Surrogate-model predictions

[ML-estimated r²SCAN] La2O3 in P-3m1, S interstitial migration, hexagonal, neutral charge state: migration barrier = 0.9 eV
[ML-HSE] rhombohedral LaAlO3 in R-3c, Re on La's site next to Zn on Al's site: association energy (Re_{La}[0] + Zn_{Al}[-1] → (Re_{La}–Zn_{Al})[-1], energy cost of separating the pair) = 0.25 eV
[surrogate HSE] zinc-blende GaAs, substitutional Be on the Ga site paired with O in an interstitial position: association energy (Be_{Ga}[-1] + O_{i}[0] → (Be_{Ga}–O_{i})[-1], energy cost of separating the pair) = 0.35 eV
[estimated r²SCAN] GaP in F-43m, migration of the N_{P}–Vac_{P} pair, zinc-blende, 1- charge state: migration barrier = 2.67 eV
[ML-HSE] zinc-blende AlAs in F-43m, substitutional Na on the Al site paired with Be in an interstitial position (remark: shallow levels aren't counted): (+1/0) CTL above the VBM = 0.07 eV
[ML-predicted HSE] ZrSiO4 in I41/amd, Sc on Zr's site next to Sn on Zr's site: association energy (Sc_{Zr}[-1] + Sn_{Zr}[0] → (Sc_{Zr}–Sn_{Zr})[-1], energy cost of separating the pair) = -0.02 eV
[ML-predicted HSE] beta-Ga2O3 in C2/m, I on O's site next to a vacancy of Ga (remark: shallow levels aren't counted): (+3/+2) CTL below the CBM = 2.95 eV
[ML-estimated HSE] alpha-quartz SiO2, substitutional Cd on the Si site paired with substitutional P on the Si site: association energy (Cd_{Si}[0] + P_{Si}[+1] → (Cd_{Si}–P_{Si})[+1], energy cost of separating the pair) = 0.85 eV
[surrogate HSE] cubic Sc2O3, substitutional C on the Sc site paired with Li in an interstitial position: association energy (C_{Sc}[-3] + Li_{i}[+1] → (C_{Sc}–Li_{i})[-2], energy cost of separating the pair) = 2.23 eV
[ML-HSE] monoclinic ZrO2 in P21/c, W on Zr's site next to interstitial Fe: association energy (neutral defects, energy cost of separating the pair) = 0.39 eV
[surrogate HSE] HfZrO4 in Pc, substitutional Be on the Zr site paired with substitutional F on the O site, alloy in an ordered configuration (remark: shallow levels aren't counted): (+2/+1) CTL above the VBM = 0.7 eV
[estimated HSE] wurtzite GaN, Be in an interstitial position paired with H in an interstitial position (remark: shallow levels aren't counted): (+3/+1) CTL above the VBM = 1.44 eV
[ML-HSE] zircon-type HfSiO4, substitutional Ga on the Si site paired with substitutional Ti on the Si site (remark: shallow levels aren't counted): (-1/-2) CTL above the VBM = 5.21 eV
[ML-predicted HSE] alpha-quartz GeO2 in P3121, Mg on Ge's site next to interstitial C (remark: shallow levels aren't counted): (0/-1) CTL above the VBM = 4.71 eV
[surrogate HSE] molybdenite (MoS2) in P63/mmc, substitutional Al on the Mo site paired with substitutional Ge on the Mo site: association energy (Al_{Mo}[-1] + Ge_{Mo}[-1] → (Al_{Mo}–Ge_{Mo})[-2], energy cost of separating the pair) = 0.04 eV
[ML-estimated HSE] α-Al2O3 in R-3c, Fe on Al's site next to Sc on Al's site: association energy (neutral defects, energy cost of separating the pair) = 0.14 eV